# Predictions of a model fitted to DFT

monoclinic ZnAsP(110) slab (Cc, #9) / ML-r2SCAN / specific surface energy: 0.7 J m⁻²
CrWN2 (R-3m), (0001) surface / ML-r2SCAN+rVV10 / specific surface energy: 2.9 J m⁻²
orthorhombic Ca2HgF6(101) slab (Immm, #71) / ML-r2SCAN+rVV10 / specific surface energy: 0.6 J m⁻²
Na2Li6Ce2AgSb5 (P-1), (2-21) surface / ML-r2SCAN+rVV10 / specific surface energy: 0.7 J m⁻²
Ti2Pt2SnSi (Pm), (012) surface / ML-r2SCAN / specific surface energy: 1.9 J m⁻²
ZrIrZn (Cmcm), (010) surface / ML-r2SCAN / specific surface energy: 1.8 J m⁻²
cubic IrFe4V(111) slab (F-43m, #216) / ML-r2SCAN / specific surface energy: 2.5 J m⁻²
cubic NiPtHfMg(310) slab (F-43m, #216) / ML-r2SCAN / specific surface energy: 1.8 J m⁻²
TeMg2SbP (P21), (101) surface / ML-r2SCAN+rVV10 / specific surface energy: 0.5 J m⁻²
rhombohedral Ta4In9B3Ir9W(0001) slab (R3m, #160) / ML-r2SCAN / specific surface energy: 1.3 J m⁻²
orthorhombic AgCa2O3(131) slab (Aem2, #39) / ML-r2SCAN / specific surface energy: 0.9 J m⁻²
FeCo2Ge2 (Pmma), (100) surface / ML-r2SCAN / specific surface energy: 1.6 J m⁻²
tetragonal NbGe6(110) slab (I4/mmm, #139) / ML-r2SCAN / specific surface energy: 0.7 J m⁻²
Hf2Mo13 (P-1), (001) surface / ML-r2SCAN / specific surface energy: 2.9 J m⁻²
cubic SnSr3O(211) slab (Pm-3m, #221) / ML-r2SCAN / specific surface energy: 0.8 J m⁻²
monoclinic C15H18BrNO4S(001) slab (P21, #4) / ML-r2SCAN+rVV10 / specific surface energy: 0.1 J m⁻²